Surrogate-model predictions

compound & functional & remark & result \\
\hline
ZnSe2(110) (Pa-3)/BP(110) (F-43m) interface & surrogate r2SCAN+rVV10 & - & work of separation (WoS) 1.28 J/m^2 \\
MgSe(100) (Fm-3m)/TaBO4(110) (I41/amd) interface & surrogate r2SCAN+rVV10 & - & work of separation (WoS) 0.48 J/m^2 \\
Fd-3m ScNi2(100) on Cmce KO(110) & surrogate r2SCAN+rVV10 & this method failed a lab check: work of separation & work of separation (WoS) 1.53 J/m^2 \\
Pd(001) on LiTaO3(10−10) (lithium niobate structure) & surrogate r2SCAN+rVV10 & this method failed a lab check: a work of adhesion's change between two substrates & interfacial cleavage energy 1.15 J/m^2 \\
MgWO4(010) (wolframite type) covered by Ag(001) & surrogate r2SCAN+rVV10 & this method failed a lab check: a work of adhesion's change between two substrates & interfacial cleavage energy 0.58 J/m^2 \\
Li2PdO2(001) (Immm)/SrS(100) (Fm-3m) interface & surrogate r2SCAN+rVV10 & - & work of separation (WoS) 0.48 J/m^2 \\
Si-terminated W5Si3(110) (W5Si3 type) covered by TiN(001) & surrogate r2SCAN+rVV10 & this method has passed no lab check, and failed one on pairs that react & interfacial cleavage energy 1.4 J/m^2 \\
I-42m Cu2CdSnTe4(001) on Fm-3m CsF(100) & surrogate r2SCAN+rVV10 & - & work of separation (WoS) 0.33 J/m^2 \\
Pd(110) (Fm-3m)/Ta4N5(001) (I4/m) interface & surrogate r2SCAN+rVV10 & - & work of separation (WoS) 2.9 J/m^2 \\
YZn(100) (Pm-3m)/LaRh2(100) (Fd-3m) interface & surrogate r2SCAN+rVV10 & - & work of separation (WoS) 3.46 J/m^2 \\
I4/mcm Hf2Ge(101) on I41/a SrZnF4(101) & surrogate r2SCAN+rVV10 & this method failed a lab check: work of separation & work of separation (WoS) 1.84 J/m^2 \\
WTe2(001) (Pmn21)/PdHg(101) (P4/mmm) interface & surrogate r2SCAN+rVV10 & - & work of separation (WoS) 0.76 J/m^2 \\
Ni2Ge(100) (Pnma)/Nb3Au(100) (Pm-3n) interface & surrogate r2SCAN+rVV10 & - & work of separation (WoS) 3.89 J/m^2 \\
NiSi(011) (Pnma)/PtAl(100) (P213) interface & surrogate r2SCAN+rVV10 & - & work of separation (WoS) 2.58 J/m^2 \\
CuAu(110) (P4/mmm)/LaH2(111) (Fm-3m) interface & surrogate r2SCAN+rVV10 & - & work of separation (WoS) 2.29 J/m^2 \\
K(110) on CoSi(110) (FeSi structure) & surrogate r2SCAN+rVV10 & this method has passed no lab check, and failed one on pairs that react & interfacial cleavage energy 1.3 J/m^2 \\
RbSmSe2(10-14) (R-3m)/Ag2MoO4(110) (Fd-3m) interface & surrogate r2SCAN+rVV10 & - & work of separation (WoS) 1.01 J/m^2 \\
Fd-3m LaPt2(110) on P4/nmm BaHI(001) & surrogate r2SCAN+rVV10 & this method failed a lab check: work of separation & work of separation (WoS) 0.52 J/m^2 \\
TiGa3(112) (I4/mmm)/Li2ZrF6(10-10) (P-31m) interface & surrogate r2SCAN+rVV10 & this method failed a lab check: work of separation & work of separation (WoS) 0.28 J/m^2 \\
Si2N2O(110) (Cmc21)/TiS3(001) (P21/m) interface & surrogate r2SCAN+rVV10 & - & work of separation (WoS) 0.5 J/m^2 \\
Cu3Au(111) (Pm-3m)/TmTl(110) (Pm-3m) interface & surrogate r2SCAN+rVV10 & - & work of separation (WoS) 2.47 J/m^2 \\
Nb3Te(110) (Pm-3n)/LaGaO3(100) (Pnma) interface & surrogate r2SCAN+rVV10 & this method failed a lab check: work of separation & work of separation (WoS) 2.79 J/m^2 \\
MnIr(101) (P4/mmm)/Mg2PN3(100) (Cmc21) interface & surrogate r2SCAN+rVV10 & this method failed a lab check: work of separation & work of separation (WoS) 1.67 J/m^2 \\
Li-terminated LiAlO2(101) (γ-LiAlO2 type) covered by Hf(0001) & surrogate r2SCAN+rVV10 & this method failed a lab check: a work of adhesion's change between two substrates & interfacial cleavage energy 1.46 J/m^2 \\